crystal & space group & case & method & remark & result \\
\hline
crystalline W3Mo on amorphous HfSiO4 with 2 O/nm² between them & - & - & ML-DFT (r2SCAN) & a learned potential made the glass; this method failed a lab check & effective metal work function 4.39 eV \\
BeCdSe₂ & Pna2₁ & (120) face & ML-DFT (r2SCAN) & - & E_vac − E_VBM 6.09 eV \\
Ir(001)/TiC(001) (rock salt type) & - & - & ML-r2SCAN+rVV10 & this method failed a lab check & reversible work per unit area to separate the interface into two free surfaces 4.06 J/m² \\
melt-quenched amorphous Se₀.₆₄Ge₀.₂₁Si₀.₁₅ & - & - & ML-DFT (r2SCAN) & a learned potential made the glass & dielectric constant κ (static) 8.1 \\
Be₂Ge₂AsP₃ & C2 & Ge vacancy (V_Ge) & ML-hybrid DFT (HSE06) & further charges may be stable & (+1/0) charge transition level above the VBM 0.27 eV \\
melt-quenched amorphous Te₀.₅₇Ag₀.₃₆Zn₀.₀₇ & - & - & ML-r2SCAN+rVV10 & a learned potential made the glass & density (d) 7.07 g/cm3 \\
melt-quenched amorphous Sc₀.₅₁Y₀.₄₉O₁.₅ & - & - & ML-r2SCAN with HSE06's shift & a learned potential made the glass; this method failed a lab check & predicted optical gap E_opt from Tauc extrapolation 5.38 eV \\
UTlKO₄ & F-43m & - & ML-r2SCAN+rVV10 & - & modulus of elasticity in shear 27.9 GPa \\